Crystal; Space group; Case; Method; Remark; Result
W2Pd5Pt; Amm2; -; ML-r²SCAN; -; modulus of rigidity (G) 96 GPa
face-centered cubic Ni; -; Ga in dilute solid solution; ML-r²SCAN; -; solution energy relative to the elemental solute -0.98 eV
cubic PdAs₂ (111) on a trigonal MgBr₂ (0001) substrate; -; -; ML-r²SCAN+rVV10; this method failed a lab check; work of separation per unit area 0.30 J/m²
Ag₂ZnGeTeSe₃; P1; temperature: 300; ML-r²SCAN; -; isotopically pure average lattice thermal conductivity at room temperature (r2SCAN, BTE) 0.61 W/(m K)
scandium tantalum nitride ScTa₃N₆; P6₃22; (0001) surface; ML-r²SCAN; -; ionization potential 4.54 eV
NaZnIn3Bi4; P-43m; (221) surface; ML-r²SCAN+rVV10; -; γ_surf 0.46 J/m²
CoAl(110) on Ta2Si(112) (CuAl2 structure); -; -; ML-r²SCAN+rVV10; this method failed a lab check; interface separation energy 3.91 J/m²
gold containing dissolved indium at 850 kelvin; -; -; ML-r²SCAN; -; grain boundary segregation free energy -0.24 eV
monoclinic LuNbO₄ (110) covered by cubic K (100); -; -; ML-r²SCAN+rVV10 with HSE06 band edges; this method failed a lab check; n-type SBH 0.63 eV
glassy In₀.₃₄Te₀.₃₆S₀.₃; -; -; ML-r²SCAN+rVV10; a learned potential made the glass; ρ 5.18 g cm⁻³
interface between Cu (111) and MoSi-terminated A15-structured Mo₃Si (001); -; -; ML-r²SCAN+rVV10; this method failed a lab check; interface separation energy 3.44 J/m²
monolayer WS2 on TiS2; -; -; ML-r²SCAN+rVV10 with HSE06 band edges; this method failed a lab check; n-type SBH 1.90 eV
ScSi on top of AlGaN₂ (0001); -; -; ML-r²SCAN; -; specific interface energy γi -0.30 J/m²
InAs/In0.5625Al0.25Ga0.1875As0.8125P0.1875 on AlAs(001); -; -; ML-HSE06 + spin-orbit coupling; this method failed a lab check; electron barrier from InAs into In₀.₅₆₂₅Al₀.₂₅Ga₀.₁₈₇₅As₀.₈₁₂₅P₀.₁₈₇₅ 0.52 eV
La₂TeI₂ (2L); -; -; ML-r²SCAN+rVV10; this method failed a lab check; separation energy per unit area 0.206 J/m²
glassy Si₀.₂₂As₀.₃₉Te₀.₃₉; -; -; ML-r²SCAN with HSE06's shift; "a learned potential made the glass; this method failed a lab check"; estimated Tauc gap 0.96 eV